Throughout this document, values are a machine-learned model's estimates of what the named functional would produce, not calculations or measurements. Some random noise has been added.

Property: relaxed work of separation (impurity left on the energetically preferred surface); system: W-terminated WC(0001) covered first with 2/3 ML of O and then with Sn(100) (remark: not checked against measurements); surrogate DFT (r2SCAN) value: 0.7 J m-2.
For an interstitial Cl atom placed at the Rh₂Ge-on-Si(001) interface (remark: an idealized interface), the dopant segregation energy at the surrogate DFT (r2SCAN) level of theory is -3.52 eV.
Property: film-substrate work of separation (including relaxation, with the impurity remaining on the surface where it is more stable); system: Co(0001) deposited over a sheet density of 2.8e14 Cl atoms per cm² on WO₃(001) (remark: not checked against measurements); surrogate DFT (r2SCAN) value: 0.5 J m-2.
The table lists the surrogate DFT (r2SCAN) energy of segregation (dopant at the optimal interface site minus dopant in the semiconductor) for a single B interstitial at the plane of contact between TiNi₂Ga and SiGe(001) (remark: an idealized interface) as -3.38 eV.
Surrogate hybrid DFT (HSE06) puts the binding energy (positive if they attract) (between neutral defects) for a substitutional vanadium impurity at the zirconium site complexed with a palladium interstitial in monoclinic zirconia (P2₁/c) at 1.2 eV.
In surrogate DFT (r2SCAN), the relaxed separation energy per unit area associated with a layer of Ag(111) on a substrate of WSi₂(001) with O at a coverage of 0.42 ML sandwiched between them (remark: not checked against measurements) is 0.7 J m-2.
Entry for a pair made of Cl on a lattice site and Nb on a lattice site in diamond-cubic Ge: surrogate hybrid DFT (HSE06) pair binding energy for neutral pair from neutral constituents (positive means attraction) = 1.7 eV.
With the surrogate DFT (r2SCAN) functional, the relaxed work of adhesion for Mo(110)/Y₂Si₂O₇(110) with H at an areal density of 5.0 nm^-2 between film and substrate (remark: not checked against measurements) works out to 0.7 J m-2.
For one B atom in an interstitial position trapped by the B3V complex in diamond-cubic Ge, the surrogate hybrid DFT (HSE06) interstitial detachment energy (cost of moving the added interstitial far from the cluster, all species neutral) is 4.37 eV.
This section concerns Co on Ge's site next to interstitial Nb in zinc-blende SiGe (F-43m, an ordered alloy), whose binding energy for neutral pair from neutral constituents (positive = bound) in surrogate hybrid DFT (HSE06) is 2.41 eV.
With exchange and correlation described by surrogate hybrid DFT (HSE06), the defect-pair binding energy (all species neutral, positive for attraction) for Mo substituting for W as a nearest neighbour of a single B adatom in 1L-WS₂ is 1.76 eV.
